Machine-learned estimates follow: all values approximate what the named method would give, and none is a calculation or measurement. Some random noise has been added.

This section concerns Bi on Sc's site next to Sb on O's site in cubic Sc2O3 (Ia-3), whose binding energy (positive if they attract) (between neutral defects) in ML-estimated DFT-HSE06 is 3.4 eV.
The ML-estimated DFT-HSE06 binding energy of the complex for neutral pair from neutral constituents (positive = bound) for Nb incorporated on the Hf sublattice complexed with a Pd interstitial defect in monoclinic HfO2 is about 0.91 eV.
If you need the binding energy of the complex (neutral defects, > 0 is attractive) for a Ru_{Sn}-Vac_{O} pair in α-SnO (P4/nmm, No. 129), ML-estimated DFT-HSE06 gives 1.4 eV.
ML-estimated DFT-HSE06 puts the E_bind (energy released on pairing) for neutral defects for arsenic incorporated on the phosphorus sublattice next to silver incorporated on the gallium sublattice in GaP at 0.2 eV.
This section concerns the Al-Si pair (Al_La–Si_La) in hexagonal La2O3 (P-3m1), whose E_bind for neutral pair from neutral constituents (positive if bound) in ML-estimated DFT-HSE06 is 0.86 eV.
Note on Mo on Si's site next to S on O's site in HfSiO4 (I41/amd): pairing energy for neutral defects (positive means attraction) with ML-estimated DFT-HSE06 is 1.4 eV.
For the pairing energy (neutral defects, positive = bound) for a complex of interstitial vanadium and Ge substituting for Si in hafnon (HfSiO₄), the ML-estimated DFT-HSE06 value is about 0.95 eV.
Next is an interstitial Cu atom neighboring a W atom occupying a Ga lattice site (Cuᵢ–W_Ga) in zincblende gallium phosphide, where ML-estimated DFT-HSE06 puts the pairing energy (positive = bound) for neutral defects at 0.87 eV.
For a system consisting of a defect pair of C incorporated on the O sublattice and the Ru interstitial in theta-Al2O3, the ML-estimated DFT-HSE06 E_bind for neutral pair from neutral constituents (energy cost of separating the pair) is about 4.9 eV.
For the Si_Zr-Si_O associate in monoclinic zirconia, the ML-estimated DFT-HSE06 pair binding energy for neutral pair from neutral constituents (energy released on pairing) is about 2.1 eV.
Question: For interstitial Al next to interstitial Mo in zinc-blende GaP (F-43m), what is the binding energy Eb (neutral defects, positive = bound) in ML-estimated DFT-HSE06? Answer: 0.61 eV.
The value we adopt for the ML-estimated DFT-HSE06 pairing energy for neutral defects (positive means attraction) of Sr on La's site next to interstitial C in hexagonal La2O3 (P-3m1) is about 1.7 eV.
Result for a boron–niobium defect pair (B_{i}–Nb_{i}) in 3C-SiC, ML-estimated DFT-HSE06 level, pairing energy (neutral defects, > 0 is attractive): 1.9 eV.
System: a titanium–oxygen divacancy (Va_Ti–Va_O) in rutile titanium dioxide (P42/mnm); functional: ML-estimated DFT-HSE06; pairing energy for neutral pair from neutral constituents (positive = bound): 5.2 eV.
With ML-estimated DFT-HSE06, the E_bind for neutral defects (isolated defects minus complex) for the chlorine–strontium complex (ClAs–SrIn) in CuAu-type GaInAs2 (an ordered alloy) is 2.17 eV.
The short answer is that the ML-estimated DFT-HSE06 E_bind for neutral pair from neutral constituents (> 0 is attractive) for the niobium interstitial next to the nickel interstitial in monoclinic HfO2 is about 0.1 eV.
